# Learned estimates of DFT results (not first-principles results)

compound, symmetry, theory, static relative permittivity
GeBiO(PO₄), P1̄, ML-r2SCAN, 15
Sr₂InGaO₅, Pnma, ML-r2SCAN, 13
Mg₃SrSb₂O₉, C2/c, ML-r2SCAN, 11
Ga₂TiO₅, Pnma, ML-r²SCAN+rVV10, 24
Mg2AgBiS4, Fmm2, ML-r2SCAN, 24
Mo₆W₂Se₃S₉O₄, P6̄m2, ML-r²SCAN and r²SCAN+rVV10, 12
FeSi₂P₄, Cm, ML-r²SCAN and r²SCAN+rVV10, 20
Li₇NbO₆, R3, ML-HSE06, 14
BaCa₂WN₄, Pmn2₁, ML-r2SCAN, 12
Ba₃UO₆, R3̄, ML-r²SCANh, 12
Ca₆CdMnO₈, P4/mmm, ML-r²SCAN+U and HSE06, 17
La₂MoO₆, I4₁/acd, ML-r²SCANh, 15
Al₇In₁₀P₁₇, I4̄2m, ML-HSEsol, 11
AuGaSe₂, Ibam, ML-HSEsol, 9
Y₂Pt₂O₇, Fd3̄m, ML-r²SCAN+U, 14
KNa2POS3, Cm, ML-PBEsol, 7
double perovskite Sr₂InTaO₆, -, ML-r2SCAN, 22
Li₆GaBP₄, Cmce, ML-r2SCAN, 14
LiCdPO4, Pna21, ML-r2SCAN, 7
Mg₃V₂O₅, Immm, ML-r²SCAN+U and HSE06, 10
Mg₃HgTe₄, P6₃, ML-r²SCAN and r²SCAN+rVV10, 10
In₃AsS₇, P1, ML-r2SCAN, 13
In₂Bi₂Se₃S₃, Fm3̄m, ML-r²SCAN+rVV10, 49
Rb2CuHCl6, C2/m, ML-r²SCAN and r²SCAN+rVV10, 7
LaZrNbO₆, P312, ML-PBE0, 32
Pa₂O₂Se₂S, R3̄m, ML-r²SCAN and r²SCAN+rVV10, 31
Y₂ZnF₈, C2/m, ML-r2SCAN, 9
Sr3Al2F12, Pnnm, ML-r2SCAN, 8
CaCoRuO₅, C2/c, ML-r²SCAN+U and HSE06, 37
BaSrAc₂Ga₂S₈, P3m1, ML-r²SCAN and r²SCAN+rVV10, 14
Gd₂CoMnO₆, P2₁/c, ML-r²SCAN+U and PBEsol+U, 21
CaMg₃VO₅, R3m, ML-r²SCAN+U and HSE06, 11